README: all listed values are machine-learned estimates of what the stated method would give and should not be cited as calculations or measurements. Some random noise has been added.

For an interstitial H atom trapped by a vacancy whose nearest neighbours include three Be in germanium, surrogate HSE06 gives the interstitial binding energy (relative to the existing neutral cluster and a distant neutral interstitial, positive if bound) as 2.27 eV.
With surrogate HSE06, the pair dissociation energy (energy needed to split the neutral pair into isolated neutral defects) for a pair of adjacent defects in wurtzite ZnO comprising an extra Ta atom between lattice sites and one P atom in place of a host Zn atom is 2.6 eV.
The predicted pair binding energy (energy of the isolated neutral defects minus that of the neutral pair) for Re occupying one W site with the B adatom as its nearest neighbour in monolayer WSe2, using surrogate HSE06, is 1.9 eV.
The best-site segregation energy (interface minus semiconductor interior) for interstitial Ti at an interface site in the MoNi3/Si(110) stack (remark: an idealized interface), according to surrogate r2SCAN, is about -2.1 eV.
We consider MnP-type NiSi(111) coated with Bi(0001), with Mg at a dose of 8.8e14 cm^-2 at the boundary (remark: not checked against measurements), for which the surrogate r2SCAN film-substrate work of separation (including relaxation, with the impurity remaining on the surface where it is more stable) is 0.9 J/m².
The binding energy (separated minus paired, all defects neutral) that surrogate HSE06 assigns to an interstitial Mn atom and Fe occupying one In site in adjacent positions in the zinc-blende InP lattice is about 1.6 eV.
For the first-neighbour pair formed by one Ge atom in place of a host Hf atom and Zn at a site normally held by Hf in HfZrO4 (Pc) (remark: all defects neutral), the pair binding energy at the surrogate HSE06 level of theory is 0.8 eV.
As for Cu(111) bonded to anti-anatase-type Mo2N(001) with F at a coverage of 0.60 ML in between (remark: not checked against measurements), the work of separation with surrogate r2SCAN comes out at about 0.8 J/m2.
The surrogate HSE06 data give the pair binding strength (energy by which the neutral pair lies below its separate neutral constituents) for the Si_Ge substitutional defect directly beside the O-on-Ge substitution in germanium as 0.6 eV.
Property: interfacial work of separation; system: the Pd(111)/orthorhombic perovskite-type SrSnO3(001) junction incorporating a sheet density of 6.5e14 H atoms per cm² (remark: this method failed a lab check: a work of adhesion's change between two substrates); surrogate r2SCAN+rVV10 value: about 1.3 J/m².
Our surrogate r2SCAN estimate of the best-site segregation energy for Sn occupying one Si site at the interface of Si(001) with an overlayer of amorphous Ba0.8La0.2O1.1 (remark: an idealized interface; a learned potential made the glass) is about -0.18 eV.
If you need the neutral complex binding energy for Cl on the N sublattice with Y on the Ga sublattice as its nearest neighbour in wurtzite GaN, surrogate HSE06 gives 0.86 eV.
Within surrogate HSE06, the attachment energy (one extra neutral interstitial joining a neutral cluster, positive if bound) for one Cl atom in an interstitial position held at the ZnV cluster in germanium comes to 3.0 eV.
Estimated neutral-state binding energy for a defect pair in ZrSiO4 with one C atom in an interstitial position next to a single Mo atom replacing Si (surrogate HSE06): 2.2 eV.
The value we adopt for the surrogate HSE06 pairwise binding energy of Al at an interstitial site in the first coordination shell of Ni on a host lattice site in silicon (remark: all defects neutral) is 2.58 eV.
Property: dopant segregation energy; system: an extra Ni atom between lattice sites in the interfacial region of Rh2Sb/Si(001) (remark: an idealized interface); surrogate r2SCAN value: -1.5 eV.
